Estimated by a model fitted to DFT

ML-r²SCAN+rVV10 predicts that F-43m InSb(110) on Fddd Sc2Se3(001) has a work of separation of 0.41 J/m².
ML-r²SCAN+rVV10 predicts that P21/m MoTe2(001) on I4/mcm Hf2Ge(211) has a work of separation of 1.18 J/m².
ML-r²SCAN+rVV10 predicts that Os (10-10) deposited on CoB (110) has a work of separation of 5.1 J/m².
ML-r²SCAN+rVV10 gives P-62m TaN(10-10) on P4/mbm Nb3B2(100) a work of separation of 4.89 J/m².
ML-r²SCAN+rVV10 predicts that P-3m1 TiS2(0001) on R-3m NaYS2(10-11) has a work of separation of 0.29 J/m².
ML-r²SCAN+rVV10 predicts that LaGaO3 (001) deposited on NdScO3 (100) has a work of separation of 3.02 J/m².
ML-r²SCAN+rVV10 gives Os (10-11) deposited on ThN (110) a work of separation of 3.26 J/m².
ML-r²SCAN+rVV10 gives Pnma Fe3C(010) on Pm-3m FeCo(110) a work of separation of 4.73 J/m².
ML-r²SCAN+rVV10 gives Ti2GaN (10-10) deposited on Sr3GaN3 (10-11) (remark: this method failed a lab check: work of separation) a work of separation of 1.35 J/m².
ML-r²SCAN+rVV10 predicts that I4/mmm Ba2ZnN2(001) on I4/mmm Ca4Sb2O(001) has a work of separation of 0.67 J/m².
ML-r²SCAN+rVV10 gives Nb5Se4 (100) deposited on LaTe (100) a work of separation of 0.52 J/m².
ML-r²SCAN+rVV10 predicts that VNi3 (101) deposited on CaBr2 (010) (remark: this method failed a lab check: work of separation) has a work of separation of 0.93 J/m².
ML-r²SCAN+rVV10 predicts that Fm-3m Ir(110) on P-3m1 CaMg2As2(0001) (remark: this method failed a lab check: work of separation) has a work of separation of 2.91 J/m².
ML-r²SCAN+rVV10 predicts that NdRhO3 (100) deposited on AlSb (110) has a work of separation of 1.99 J/m².
ML-r²SCAN+rVV10 gives Ce (111) in contact with Al-terminated Nb2AlC (0001) (remark: this method has passed no lab check, and failed one on pairs that react) a work of separation of 2.79 J/m².
ML-r²SCAN+rVV10 predicts that InP (110) deposited on NaYS2 (10-14) has a work of separation of 0.61 J/m².
ML-r²SCAN+rVV10 gives P63/mmc Mo2GaC(0001) on Pnnm OsAs2(010) (remark: this method failed a lab check: work of separation) a work of separation of 4.41 J/m².
ML-r²SCAN+rVV10 gives Zr3Te (110) deposited on Os (10-10) a work of separation of 5.44 J/m².
ML-r²SCAN+rVV10 gives Fm-3m Co2MnSi(111) on Fm-3m NiSi2(111) a work of separation of 4.91 J/m².
ML-r²SCAN+rVV10 predicts that ZnGeN2 (010) deposited on MgSc2S4 (100) has a work of separation of 1.36 J/m².
ML-r²SCAN+rVV10 predicts that Fe (111) deposited on ScTe (10-13) has a work of separation of 2.79 J/m².
ML-r²SCAN+rVV10 gives Nb2GaC (0001) deposited on PtSn (10-10) a work of separation of 3.31 J/m².
ML-r²SCAN+rVV10 predicts that P63/mmc Ti3Al(20-21) on Pnma IrGe(011) has a work of separation of 3.85 J/m².
ML-r²SCAN+rVV10 predicts that KAgO (101) deposited on YTaO4 (001) has a work of separation of 0.72 J/m².
ML-r²SCAN+rVV10 predicts that Pm-3m RbGeI3(100) on F-43m CuI(100) has a work of separation of 0.25 J/m².
ML-r²SCAN+rVV10 gives Rb2PbCl6 (111) deposited on CaCd2Sb2 (0001) a work of separation of 0.69 J/m².
ML-r²SCAN+rVV10 predicts that LaCd (110) deposited on SrRuO3 (010) has a work of separation of 3.45 J/m².
ML-r²SCAN+rVV10 predicts that PdCoO2 (0001) deposited on ZrSi2 (021) has a work of separation of 5.02 J/m².
ML-r²SCAN+rVV10 predicts that I-43m Pd16S7(110) on Pnma TiSi(110) has a work of separation of 3.33 J/m².
ML-r²SCAN+rVV10 predicts that P-6m2 MoP(10-10) on P-3m1 HfSe2(0001) (remark: this method failed a lab check: work of separation) has a work of separation of 0.43 J/m².
ML-r²SCAN+rVV10 gives Pb(001) on HfSiO4(101) (zircon structure) (remark: this method failed a lab check: a work of adhesion's change between two substrates) a work of separation of 0.67 J/m².
ML-r²SCAN+rVV10 predicts that LaRh2 (110) deposited on Pb2O3 (100) (remark: this method failed a lab check: work of separation) has a work of separation of 2.42 J/m².